A fitted model's guesses for real and hypothetical materials.

| Formula | Functional | Remark | n-type Schottky barrier height [eV] |
|---|---|---|---|
| HfSiS/GaSe monolayer junction | ML-r²SCAN+rVV10 with HSE06 band edges | this method failed a lab check | 1.4 |
| VTe$_{2}$/HfSe$_{2}$ monolayer junction | ML-r²SCAN+rVV10 with HSE06 band edges | this method failed a lab check | 0.3 |
| Pb (100)/MoSSe monolayer (S side down) junction | ML-r²SCAN+rVV10 with HSE06 band edges | this method failed a lab check | 0.3 |
| TaC (100)/SnS monolayer junction | ML-r²SCAN+rVV10 with HSE06 band edges | this method failed a lab check | 0.5 |
| graphite/WSSe monolayer (Se side down) junction | ML-r²SCAN+rVV10 with HSE06 band edges | this method failed a lab check | 1.2 |
| ZrSiSe/PtS$_{2}$ monolayer junction | ML-r²SCAN+rVV10 with HSE06 band edges | this method failed a lab check | 0.8 |
| Ag (100)/PbI$_{2}$ monolayer junction | ML-r²SCAN+rVV10 with HSE06 band edges | this method failed a lab check | -0.2 |
| Pt (111)/MoSi$_{2}$N$_{4}$ monolayer junction | ML-r²SCAN+rVV10 with HSE06 band edges | this method failed a lab check | 1.4 |
| Tl (0001)/GaTe monolayer junction | ML-r²SCAN+rVV10 with HSE06 band edges | this method failed a lab check | 0.3 |
| monolayer BiOI on TaS2 | ML-r²SCAN+rVV10 with HSE06 band edges | this method failed a lab check | 1.2 |
| monolayer TiS3 on NbC(100) | ML-r²SCAN+rVV10 with HSE06 band edges | this method failed a lab check | 0.1 |
| AuIn$_{2}$ (111)/MoTe$_{2}$ monolayer junction | ML-r²SCAN+rVV10 with HSE06 band edges | this method failed a lab check | 0.5 |
| Pb (111)/SnSe monolayer junction | ML-r²SCAN+rVV10 with HSE06 band edges | this method failed a lab check | 0.6 |
| As (01$\bar{1}$2)/MoSi$_{2}$N$_{4}$ monolayer junction | ML-r²SCAN+rVV10 with HSE06 band edges | this method failed a lab check | 0.8 |
| monolayer ZrSe3 on IrO2(110) | ML-r²SCAN+rVV10 with HSE06 band edges | this method failed a lab check | 0.4 |
| monolayer SnS2 on ZrN(100) | ML-r²SCAN+rVV10 with HSE06 band edges | this method failed a lab check | 0.2 |
| monolayer Bi2Te3 on As(01-12) | ML-r²SCAN+rVV10 with HSE06 band edges | this method failed a lab check | -0.5 |
| monolayer BiOI on AuIn2(111) | ML-r²SCAN+rVV10 with HSE06 band edges | this method failed a lab check | -0.4 |
| monolayer GaSe on W(110) | ML-r²SCAN+rVV10 with HSE06 band edges | this method failed a lab check | 1.1 |
| monolayer HfSe2 on Ni(100) | ML-r²SCAN+rVV10 with HSE06 band edges | this method failed a lab check | 0.2 |
| monolayer WSe2 on Ga(010) | ML-r²SCAN+rVV10 with HSE06 band edges | this method failed a lab check | 0.8 |
| TaN (110)/antimonene monolayer junction | ML-r²SCAN+rVV10 with HSE06 band edges | this method failed a lab check | 0.9 |
| CoSi$_{2}$ (111)/BiOI monolayer junction | ML-r²SCAN+rVV10 with HSE06 band edges | this method failed a lab check | 0.1 |
| NiAl (110)/PdS$_{2}$ monolayer junction | ML-r²SCAN+rVV10 with HSE06 band edges | this method failed a lab check | 0.8 |
| Cu$_{3}$Au (111)/ZrNCl monolayer junction | ML-r²SCAN+rVV10 with HSE06 band edges | this method failed a lab check | 0.2 |
| HfN (100)/MoSi$_{2}$N$_{4}$ monolayer junction | ML-r²SCAN+rVV10 with HSE06 band edges | this method failed a lab check | -0.1 |
| Au (110)/GaSe monolayer junction | ML-r²SCAN+rVV10 with HSE06 band edges | this method failed a lab check | 0.8 |
| monolayer PbI2 on Pb(110) | ML-r²SCAN+rVV10 with HSE06 band edges | this method failed a lab check | -0.3 |
| ZrTe$_{2}$/WSi$_{2}$N$_{4}$ monolayer junction | ML-r²SCAN+rVV10 with HSE06 band edges | this method failed a lab check | 2.0 |
| V (100)/SnS monolayer junction | ML-r²SCAN+rVV10 with HSE06 band edges | this method failed a lab check | 0.9 |
| Ta$_{2}$Se/ZrNCl monolayer junction | ML-r²SCAN+rVV10 with HSE06 band edges | this method failed a lab check | 0.2 |
| Ru (0001)/PtTe$_{2}$ monolayer junction | ML-r²SCAN+rVV10 with HSE06 band edges | this method failed a lab check | 1.0 |